# Values estimated by a neural network for real and hypothetical materials (not first-principles results)

Ca4MgAg5 (space group P4/mmm, No. 123) / ML-r²SCAN / predicted bandgap energy 0.00 eV